Output of a DFT surrogate for known or invented materials (not calculations).

amorphous Ni40Co35B25 by ML-r²SCAN (remark: a learned potential made the glass) => density 8.3 g/cm³
a-Al$_2$O$_3$-P$_2$O$_5$-BaO (molar ratio 40.8:25.8:33.3) by ML-r2SCAN+rVV10 (remark: a learned potential made the glass) => density 3.4 g/cm³
amorphous Ta44Ba35Ge21 oxide by ML-r2SCAN+rVV10 (remark: a learned potential made the glass) => density 6.3 g/cm³
a-ZnO-SiO$_2$ (molar ratio 68:32) by ML-r2SCAN+rVV10 (remark: a learned potential made the glass) => density 4.3 g/cm³
a-SiO$_2$-CaO-B$_2$O$_3$ (molar ratio 49.1:36.6:14.3) by ML-r2SCAN+rVV10 (remark: a learned potential made the glass) => density 2.6 g/cm³
W$_{81}$Si$_{15}$Zr$_4$ amorphous alloy by ML-r²SCAN (remark: a learned potential made the glass) => density 16.2 g/cm³
amorphous Hf64La28Sr8 oxide by ML-r2SCAN+rVV10 (remark: a learned potential made the glass) => density 8.0 g/cm³
a-Se$_{65}$Sb$_{22}$As$_{13}$ by ML-r2SCAN+rVV10 (remark: a learned potential made the glass) => density 4.9 g/cm³
a-ZnO-SiO$_2$-SnO$_2$ (molar ratio 61:24:15) by ML-r2SCAN+rVV10 (remark: a learned potential made the glass) => density 4.9 g/cm³
amorphous Fe83B9Si8 by ML-r²SCAN (remark: a learned potential made the glass) => density 7.2 g/cm³
amorphous Hf60Al33Ba7 oxynitride with 20% N by ML-r2SCAN+rVV10 (remark: a learned potential made the glass) => density 7.5 g/cm³
a-TiO$_2$-B$_2$O$_3$-HfO$_2$ (molar ratio 58:23.5:18.5) by ML-r2SCAN+rVV10 (remark: a learned potential made the glass) => density 4.2 g/cm³
a-Se$_{64}$Ga$_{19}$Ge$_{17}$ by ML-r2SCAN+rVV10 (remark: a learned potential made the glass) => density 4.5 g/cm³
amorphous B50Al34Zn16 oxide by ML-r2SCAN+rVV10 (remark: a learned potential made the glass) => density 2.9 g/cm³
Fe$_{67}$B$_{28}$Ti$_5$ amorphous alloy by ML-r²SCAN (remark: a learned potential made the glass) => density 7.0 g/cm³
amorphous Sn50W30In20 oxide by ML-r2SCAN+rVV10 (remark: a learned potential made the glass) => density 6.6 g/cm³
a-HfO$_2$-Na$_2$O (molar ratio 93:7) by ML-r2SCAN+rVV10 (remark: a learned potential made the glass) => density 8.9 g/cm³
amorphous Sn64Ba18Si12Ni6 oxide by ML-r2SCAN+rVV10 (remark: a learned potential made the glass) => density 5.7 g/cm³
a-Se$_{35}$As$_{28}$Te$_{20}$S$_{17}$ by ML-r2SCAN+rVV10 (remark: a learned potential made the glass) => density 4.4 g/cm³
a-Ba$_{0.6}$La$_{0.29}$Hf$_{0.11}$O$_{0.19}$N$_{0.71}$ by ML-r2SCAN+rVV10 (remark: a learned potential made the glass) => density 5.7 g/cm³
Mo$_{52}$W$_{48}$ amorphous alloy by ML-r²SCAN (remark: a learned potential made the glass) => density 14.2 g/cm³
a-GeO$_2$-WO$_3$-SnO$_2$ (molar ratio 61:21:18) by ML-r2SCAN+rVV10 (remark: a learned potential made the glass) => density 4.6 g/cm³
a-SiO$_2$-Al$_2$O$_3$-BaO (molar ratio 50.3:22.7:27) by ML-r2SCAN+rVV10 (remark: a learned potential made the glass) => density 3.3 g/cm³
a-SiO$_2$-Bi$_2$O$_3$-HfO$_2$ (molar ratio 61:29.9:9.1) by ML-r2SCAN+rVV10 (remark: a learned potential made the glass) => density 6.0 g/cm³